Surrogate-model predictions

With surrogate r2SCAN+rVV10, we obtain for α-Ga(001)/L12 NbIr₃(100) a work of separation of 4.57 J/m².
Calculations on Hf(0001) on Sr-ended SrHfO3(101) (orthorhombic perovskite structure) with surrogate r2SCAN+rVV10 (remark: this method failed a lab check: a work of adhesion's change between two substrates) yield a work of separation of 1.4 J/m².
Calculations on Td-WTe₂(001)/orthorhombic silicon diselenide (010) with surrogate r2SCAN+rVV10 (remark: this method failed a lab check: work of separation) yield a work of separation of 0.21 J/m².
With surrogate r2SCAN+rVV10, we obtain for fluorite-type praseodymium dihydride (111)/orthorhombic BaAu₂P₄(001) (remark: this method failed a lab check: work of separation) a work of separation of 1.63 J/m².